Properties predicted by machine learning for known or invented materials

- Rb16Hf8Ag16Se24S7O (P1): ML-r2SCAN+rVV10 hole mass 1.88 m₀
- K2MgSiO4 (Pca2_1, no. 29): ML-HSE06 predicted VBM–CBM gap 5.83 eV
- YScFe2Si2 (P3m1, no. 156): ML-r2SCAN, quasi-harmonic to first order α_V/3 at 300 K (r2SCAN) 9.4 ppm/°C
- Sm2Mo2O9 (P4_1, no. 76), V_{O}, in the growth environment that most promotes this defect: ML-r2SCAN with HSE06 band edges (remark: further charges may be stable) ΔH_f (E_F = E_VBM + E_g/2) -0.61 eV
- SnMnSc2O6 (P21/c): ML-r2SCAN+U (remark: without LO-TO splitting) highest-frequency Γ mode without LO–TO splitting 667 cm⁻¹
- Ti4GaC2 (P6_3/mmc, no. 194), (10-10) slab: ML-r2SCAN specific surface energy 2.16 J/m²
- InAl2P3 (Cc, no. 9), P_{i}, in the growth environment that most promotes this defect: ML-r2SCAN with HSE06 band edges (remark: further charges may be stable) ΔH_f (E_F = E_VBM + E_g/2) 3.32 eV
- Sn(100)–rock salt-type LiCl(001) interface: ML-r2SCAN+rVV10 with HSE06 band edges barrier height Φ_Bn 4.02 eV
- Al7Fe3Bi4O21 (P2_1, no. 4): ML-r2SCAN modulus of rigidity 65 GPa
- RuAl(110)–wolframite-type MgWO4(010) interface: ML-r2SCAN+rVV10 with HSE06 band edges barrier height Φ_Bn 0.68 eV
- Li2Ni2BiO6 (C2/m, no. 12): ML-r2SCAN+U formation energy per atom -1.36 eV/atom
- MgAl2Te4 (Pmm2): ML-HSE06 with spin-orbit coupling where it matters, averaged at 300 K, over all directions average effective mass of holes with the HSE06 hybrid functional 0.70 m₀
- tetragonal NbP(001)/monoclinic SrNb2O6(010) interface: ML-r2SCAN+rVV10 (remark: this method failed a lab check) W_sep 2.19 J/m²
- amorphous Se61Sr33B6 oxynitride with 14% N: ML-r2SCAN with HSE06's shift (remark: a learned potential made the glass; this method failed a lab check) predicted Tauc gap 4.19 eV
- Mg in Ag at 550 K: ML-r2SCAN free energy change per solute atom on segregation from the bulk to grain boundaries -0.14 eV
- Ba2MgBiSb (Cmc2_1, no. 36), Ga_{Mg}: ML-r2SCAN+rVV10 with HSE06 band edges (remark: further charges may be stable) (0/+) thermodynamic transition level above the valence band edge 0.96 eV